Estimates, from a fitted model

For each compound: ML-estimated elastic stiffness constant C44 [GPa]; ML-estimated thermal conductivity k [W/(cm K)]; ML-estimated bulk modulus [GPa]; ML-estimated highest phonon frequency [cm⁻¹]; ML-estimated atomic volume [Å³]
SrEu2Ti2Sb2O11 | 55 0.0173 124 770 13.4
Mn$_{2.97}$Ge$_{1.03}$ | 50.0 0.093 66 260 13.4
ZrGe$_{12}$ (Fm-3m) | 45.0 0.155 80 260 19.2
ZnH2 | 14.4 0.0501 23.2 1800 11.1
Zr(WS$_4$)$_2$ | 15.7 0.0229 24.6 540 26
PbMg$_{0.16}$Nb$_{0.84}$O$_3$ (Pm-3m) | 58 0.0147 103 790 13.6
EuCu0.06Ag0.94As | 29.2 0.0152 55 180 24
Si$_2$Zn | 42.3 0.156 80 410 18.1
EuBrCl | 16.5 0.0103 38.4 200 27
YMn6Sn3.94Al0.06Ge2 (P6/mmm) | 53 0.058 74 280 17.1
Ti$_3$Ge | 59 0.125 119 320 16.3
PrLuMnP4O10 | 34.8 0.0226 81 1100 13.9
MgSb$_2$Ru$_3$O$_9$ (Pm-3m) | 62 0.0346 170 710 11.4
LaAlCu$_2$ | 16.6 0.168 73 270 19.2
Ti(WO$_4$)$_2$ | 28.7 0.0370 79 1000 16.6
Zn$_8$Ni$_5$ | 68 0.85 124 260 12.7
YTe$_4$Os$_2$Pt | 35.9 0.069 88 220 23
Sr0.064Mg0.016Al2Zn0.74Fe0.18O4 | 137 0.066 211 820 9.6
Dy$_2$Ti$_{1.7}$Si$_{0.3}$O$_7$ | 91 0.0201 196 840 11.7
Y2Cu2GeO7 (P-421m) | 53 0.0367 137 780 12.2
Ti$_{1.13}$Ni$_{0.87}$ | 59 0.091 155 350 14.1
Dy$_{0.01}$Er$_{0.99}$ | 27.6 0.100 44.0 130 31